ML estimates

crystal	symmetry	theory	hole effective mass [mₑ]
Si8H5F	P21	ML-r2SCAN+rVV10	0.86
Ca2ZnIrO6	P21/c	ML-r²SCAN	2.97
La2TbIn5S12	P21/m	ML-r²SCAN	1.53
Ge3Te2Se	Immm	ML-r2SCAN+rVV10	0.120
NpTeI	P-3m1	ML-r2SCAN+rVV10	2.13
Cs3RbLi12Te8	Fmm2	ML-r2SCAN+rVV10	0.94
ordered Ba0.25Sr0.75Te	#194	ML-r2SCAN+rVV10	0.64
CsMgI3	P63/mmc	ML-r2SCAN+rVV10	1.16
Mn3CoAs2H23C6O18	P-1	ML-r2SCAN+U+rVV10	21.6
Se12H44Cl12In2N6O4	#2	ML-r2SCAN+rVV10	7.3
CoRb3Cl5	#140	ML-r2SCAN+U+rVV10	7.2
Na4SnSiS6	Cm	ML-r2SCAN+rVV10	2.83
LuLiS2	#166	ML-r2SCAN+rVV10	0.89
Ga2GeCl8	C2/m	ML-r2SCAN+rVV10	3.4
TaTe2O8	#8	ML-r2SCAN+U	2.61
NaMnCdCu3O6	Pmmn	ML-r2SCAN+U	2.35
Sb2La2CuZn3O12	P4/mmm	ML-r²SCAN	2.17
SeOF	#1	ML-r2SCAN+rVV10	1.49
Hf2Mg2As3P	#5	ML-r²SCAN	0.49
AgLuSrS3	#12	ML-r²SCAN	0.61
YBi(PO4)2	I-4m2	ML-r²SCAN	1.26
MoNi2CaSr3O9	#15	ML-r²SCAN	2.56
SrPd3Ti4O12	Cm	ML-r²SCAN	3.8
Ga4SrSe7	#31	ML-r2SCAN+rVV10	1.37